Estimates for ideal, clean interfaces

Fm-3m Co2FeAl(111) on P63/mmc Sm(0001) | ML-predicted r2SCAN+rVV10 | interfacial work of separation: 3.7 J/m^2
P63/mmc InSe(0001) on Fm-3m Na2S(111) | ML-predicted r2SCAN+rVV10 | interfacial work of separation: 0.2 J/m^2
TaN (101̄0) (P6̄m2) grown on Fe₂B (211) | ML-predicted r2SCAN+rVV10 | interfacial work of separation: 2.4 J/m^2
TiTc (100) grown on CaCd₂Sb₂ (0001) | ML-predicted r2SCAN+rVV10 (remark: this method failed a lab check: work of separation) | interfacial work of separation: 2.1 J/m^2
C2/m Sr2Ru3O10(10-1) on Pnma SrRuO3(010) | ML-predicted r2SCAN+rVV10 | interfacial work of separation: 1.8 J/m^2
Rh (110) grown on Sn (100) | ML-predicted r2SCAN+rVV10 | interfacial work of separation: 3.7 J/m^2
P4/nmm CaHCl(001) on Pnma BaI2(100) | ML-predicted r2SCAN+rVV10 | interfacial work of separation: 0.2 J/m^2
ZrS (001) grown on In₂S₃ (001) | ML-predicted r2SCAN+rVV10 (remark: this method failed a lab check: work of separation) | interfacial work of separation: 0.5 J/m^2
SrAl₄O₇ (001) grown on KHgF₃ (110) | ML-predicted r2SCAN+rVV10 | interfacial work of separation: 2.2 J/m^2
KCl (100) grown on SrO (100) | ML-predicted r2SCAN+rVV10 | interfacial work of separation: 0.3 J/m^2
I4/mmm TiGa3(101) on Pm-3n Nb3Te(100) | ML-predicted r2SCAN+rVV10 | interfacial work of separation: 3.4 J/m^2
Bi (0001)/TiO₂ (100) (rutile type) | ML-predicted r2SCAN+rVV10 (remark: this method failed a lab check: a work of adhesion's change between two substrates) | interfacial work of separation: 0.3 J/m^2
PtSn₂ (111) grown on SiTe₂ (0001) | ML-predicted r2SCAN+rVV10 | interfacial work of separation: 0.6 J/m^2
Fm-3m Rh(100) on P3121 Te(10-10) | ML-predicted r2SCAN+rVV10 (remark: this method failed a lab check: work of separation) | interfacial work of separation: 2.8 J/m^2
CoB (210) grown on tetragonal PbTiO₃ (100) | ML-predicted r2SCAN+rVV10 (remark: this method failed a lab check: work of separation) | interfacial work of separation: 1.6 J/m^2
Co₂FeAl (111) grown on ZrNi₃ (0001) | ML-predicted r2SCAN+rVV10 | interfacial work of separation: 3.9 J/m^2
NbSi₂ (101̄0) grown on Ag (111) | ML-predicted r2SCAN+rVV10 | interfacial work of separation: 2.1 J/m^2
TaRu (111) grown on ScSi (010) | ML-predicted r2SCAN+rVV10 | interfacial work of separation: 3.7 J/m^2
Nb₅Ge₃ (110) grown on V₃Sn (110) | ML-predicted r2SCAN+rVV10 | interfacial work of separation: 5 J/m^2
MgSc₂S₄ (110) grown on BiAlO₃ (112̄0) | ML-predicted r2SCAN+rVV10 | interfacial work of separation: 1.6 J/m^2
WN (0001) grown on Ru₇B₃ (0001) | ML-predicted r2SCAN+rVV10 | interfacial work of separation: 6.8 J/m^2
LaCu₂ (101̄1) grown on IrF₃ (101̄4) | ML-predicted r2SCAN+rVV10 (remark: this method failed a lab check: work of separation) | interfacial work of separation: 3.8 J/m^2
LuMg (111) grown on Al (111) | ML-predicted r2SCAN+rVV10 | interfacial work of separation: 2.2 J/m^2
NiSb₂ (101) grown on Al (111) | ML-predicted r2SCAN+rVV10 | interfacial work of separation: 1.3 J/m^2
Au (111) grown on Zr₅Al₃C (0001) | ML-predicted r2SCAN+rVV10 | interfacial work of separation: 3.3 J/m^2
Zn(0001) on Sn-ended Ti2SnC(0001) (211 MAX structure) | ML-predicted r2SCAN+rVV10 (remark: this method has passed no lab check, and failed one on pairs that react) | interfacial work of separation: 1.1 J/m^2
Pb (100) grown on ZrW₂ (100) | ML-predicted r2SCAN+rVV10 | interfacial work of separation: 2.8 J/m^2
V₃B₄ (001) grown on V₃B₂ (100) | ML-predicted r2SCAN+rVV10 | interfacial work of separation: 6.2 J/m^2
Mo₂C (010) grown on Mo₅Si₃ (110) | ML-predicted r2SCAN+rVV10 | interfacial work of separation: 4.3 J/m^2
HfB₂ (101̄1) grown on BP (110) | ML-predicted r2SCAN+rVV10 (remark: this method failed a lab check: work of separation) | interfacial work of separation: 2.7 J/m^2
ZrGe₂ (010) grown on YGe₃ (021) | ML-predicted r2SCAN+rVV10 | interfacial work of separation: 2.1 J/m^2
SrS (100) grown on BeO (101̄0) | ML-predicted r2SCAN+rVV10 | interfacial work of separation: 1.1 J/m^2